Surrogate-model predictions

an inverse perovskite Ti₃InN (100)/cubic NiAl (111) stack was studied in surrogate r2SCAN+rVV10, where its work of separation equals 3.44 J/m². P63/mmc Cd(0001) on P4/mbm Hf3Si2(111) was studied in surrogate r2SCAN+rVV10, where its work of separation equals 2.14 J/m². a cubic MnS (100)/tetragonal ZnF₂ (100) stack was studied in surrogate r2SCAN+rVV10, where its work of separation equals 0.75 J/m². a monoclinic SrNb₂O₆ (101)/hexagonal WSe₂ (0001) stack was studied in surrogate r2SCAN+rVV10, where its work of separation equals 0.28 J/m². Within surrogate r2SCAN+rVV10, a B2 NdCd (110)/rhombohedral RbNdS₂ (101̄4) stack (remark: this method failed a lab check: work of separation) is found to have a work of separation of 0.81 J/m². Within surrogate r2SCAN+rVV10, a hexagonal Dy (101̄0)/tetragonal TiAl (101) stack is found to have a work of separation of 2.52 J/m². Within surrogate r2SCAN+rVV10, an orthorhombic Pt₂Ge₃ (100)/hexagonal close-packed Os (101̄0) stack is found to have a work of separation of 3.78 J/m². Within surrogate r2SCAN+rVV10, a cubic Fe₄N (111)/trigonal CaI₂ (0001) stack (remark: this method failed a lab check: work of separation) is found to have a work of separation of 0.11 J/m². a Be (0001)/Nb₂C (0001) (anti-CdI2 structure) stack was studied in surrogate r2SCAN+rVV10 (remark: this method has passed no lab check, and failed one on pairs that react), where its work of separation equals 4.5 J/m². Within surrogate r2SCAN+rVV10, an AlB2-type YbSi₂ (112̄0)/body-centered cubic Na (110) stack is found to have a work of separation of 0.94 J/m². a cubic LuPd (111)/rhombohedral Pt₃Te₄ (0001) stack was studied in surrogate r2SCAN+rVV10, where its work of separation equals 1.71 J/m². Within surrogate r2SCAN+rVV10, a tetragonal NbAs (103)/tetragonal Y₂BiO₂ (101) stack is found to have a work of separation of 0.97 J/m².